Calculated results with some random noise added

compound & space group & case & theory & remark & result \\
\hline
Pt & Fm-3m & He migration by the interstitial mechanism, fcc & approximate r2SCAN & - & rate-limiting migration barrier (in all three dimensions) 0.04 eV \\
cubic CdTe & - & Ga on Cd's site next to In on Cd's site & approximate HSE06 & - & +2/0 level relative to the VBM 1.19 eV \\
α-GaN & - & nearest-neighbour configuration of an empty N lattice site and the Al_Ga substitutional defect & approximate HSE06 & - & binding energy (positive if they attract) (Fermi level at the valence band's top) -0.32 eV \\
monoclinic ZrO2 & - & Mg on Zr's site next to Si on Zr's site & approximate HSE06 & the host may rearrange around Mg_Zr–Si_Zr(0) & neutral binding energy 1.34 eV \\
rutile SnO2 & - & Nb substituting Sn and migrating via a Sn vacancy carrying total charge -3 & approximate r2SCAN & - & migration energy (along [0 0 1]) 4.18 eV \\
germanium & - & As on Ge's site next to In on Ge's site & approximate HSE06 & - & pair binding energy (As_Ge(+1) + In_Ge(-1) → As_Ge–In_Ge(0)) 0.81 eV \\
monoclinic HfO2 & - & Al substituting for Hf paired with a Ti atom occupying a Hf site & approximate HSE06 & - & E_B (neutral) 0.26 eV \\
cubic ZnTe & - & N atom occupying a Te site next to an extra, interstitial H atom & approximate HSE06 & - & reaction energy gain for N_Te(-1) + H_i(+1) → N_Te–H_i(0) 2.44 eV \\
zinc-blende BAs & - & Si on B's site next to Si on B's site & approximate HSE06 & - & reaction energy gain for Si_B(+1) + Si_B(+1) + 2 e⁻ → Si_B–Si_B(0) 0.04 eV \\
zinc-blende GaAs & - & In on Ga's site next to Si on As's site & approximate HSE06 & In_Ga–Si_As(0) may not be converged & 0/-1 ionization level above the VBM -0.03 eV \\
Ga2O3 & C2/m & -1 state of interstitially diffusing F, β-phase & approximate HSE06 & - & rate-limiting migration barrier (along [0 1 0]) 0.4 eV \\
InGaZnO4 & P2/m & F_O-N_O pair, an ordered alloy & approximate HSE06 & - & pair binding energy at total charge 0 1.04 eV \\
cubic Y2O3 & - & 1NN complex of a vacancy on the O sublattice with the Si-on-Y substitution & approximate HSE06 & - & binding energy (positive if they attract) (Si_Y(+1) + v_O(+2) → Si_Y–v_O(+3)) 0.73 eV \\
diamond cubic Si & - & C on Si's site next to Zn on Si's site & approximate HSE06 & - & defect-pair binding energy for C_Si(0) + Zn_Si(-1) → C_Si–Zn_Si(-1) 0.44 eV \\
HfZrO4 & Pc & substitutional aluminum on the zirconium sublattice paired with tungsten in place of one hafnium atom, an ordered alloy & approximate HSE06 & - & pair binding energy (Al_Zr(-1) + W_Hf(0) → Al_Zr–W_Hf(-1)) 0.05 eV \\
Si2N2O & Cmc21 & vanadium migration by the interstitial mechanism, orthorhombic, charge +2, unpaired electrons: 3 & approximate r2SCAN & - & migration energy barrier along the [0 0 1] direction 1 eV \\
hexagonal La2O3 & - & Zr on La's site next to a vacancy of O & approximate HSE06 & - & +3/+2 thermodynamic level (from VBM) 4.33 eV \\
TiO2 & P42/mnm & +1 state of N_O with a neighbouring V_O, rutile & approximate r2SCAN & The test that the top is a first-order saddle didn't settle & migration enthalpy (in all three dimensions) 2.01 eV \\
4H-SiC & - & nearest-neighbor pair of chlorine at a carbon site and arsenic at a silicon site & approximate HSE06 & - & +1/0 level relative to the VBM 2.99 eV \\
wurtzite AlN & - & first-neighbour pair formed by the N monovacancy and an interstitial H atom & approximate HSE06 & - & transition level above valence band (0/-1) 4.58 eV \\
molybdenite (MoS2) & P63/mmc & complex of F substituting for S and a F atom occupying a S site & approximate HSE06 & - & 0/-1 ionization level above the VBM 0.95 eV \\
zircon-type ZrSiO₄ & I4₁/amd & vanadium interstitial migration, +2 charge state, unpaired electrons: 3 & approximate DFT (r2SCAN) & - & migration barrier (along [0 0 1]) 1.17 eV \\
zinc-blende ZnSe & - & Ta on interstitial sites with charge +2, unpaired electrons: 3 & approximate r2SCAN & If the spin changes on the way, to 1 unpaired electrons, the barrier in r2SCAN could be as low as 1.30 eV & rate-limiting migration barrier (in all three dimensions) 1.52 eV \\
zinc-blende SiGe & - & Sb in place of one Si atom next to interstitial O, an ordered alloy & approximate HSE06 & - & ε(+1/-1) − E_V 1.53 eV \\